Estimates, from a fitted model

# ML-estimated polycrystalline shear modulus [GPa]; ML-estimated room-temperature thermal conductivity [W/(m K)]; ML-estimated formation enthalpy [eV/atom]; ML-estimated highest phonon frequency [THz]; ML-estimated melting point [K]
Nb₀.₁₆₂Ta₀.₆₄₈CoSb: 73 3.44 -0.32 8.83 1612
BaIr₂Rh₂: 57 14.4 -0.18 7.01 1859
MgS₀.₂Se₀.₈: 43.4 2.71 -1.6 8.69 1773
AlCNZr₃ [P6₃/mmc]: 113 16.4 -1.2 18.0 2513
Co₂H₂O₅Si: 39.4 3.59 -1.8 73.5 1223
CuPt₃: 77 60 -0.07 6.31 1625
SnCl₄ (stannic chloride) [P2₁/c]: 4.34 1.15 -1.1 12.1 281
NiSr₂: 7.6 10.7 -0.05 5.07 834
Zr₂.₄Ni₂Sn₀.₆: 53 11.7 -0.58 7.42 1669
Br₄CsRh: 6.2 0.65 -1.1 7.75 722
As₂O₇Pb₂: 29.7 1.85 -1.4 26.4 1147
CuK₂PS₄: 11.3 0.96 -0.9 17.9 921
Co₃N (tricobalt nitride): 78 6.7 0.03 18.4 1312
Zn₀.₉₂Co₀.₀₈O: 44.9 11.7 -1.8 17.6 1886
Y2Zr2O7: 92 2.21 -3.8 23.4 2538
Mg3Ti3Al2ReO14: 77 3.12 -3.0 24.7 1816
AgCuInRh₂Se₆: 23.7 0.79 -0.44 7.48 1149
Cs₂Fe₂Rb₂Te₅: 6.7 0.81 -0.8 7.19 935
F₃LiMg: 52 6.8 -3.6 16.2 1185
AlHf₂N: 108 30.9 -1.2 16.5 2536
B₂Gd₂O₇Sr: 54 2.50 -3.4 37.5 1887
FO₃Sr: 20.3 1.34 -2.0 32.2 876
AlCr₂O [P6₃/mmc]: 82 8.4 -1.1 15.4 1705
I₃N: 5.3 1.11 0.35 23.8 306
F₃NaSr: 30.0 2.86 -3.7 11.3 1306
C₃Sc: 75 31.3 -0.11 55.7 1906
Ge₃Mg₃Sc₂: 53 10.9 -0.62 9.04 1634
BaGa₉Ni₂: 37.9 27.8 -0.37 7.99 973
Al₈GdSc₄ [I4/mmm]: 61 20.1 -0.55 10.7 1661
Gd₂O₇Se₂: 38.6 2.54 -2.4 24.2 1445
As₃GeRb₅: 7.9 0.72 -0.52 8.11 929
BaCl₃Li: 18.5 1.25 -2.6 7.39 936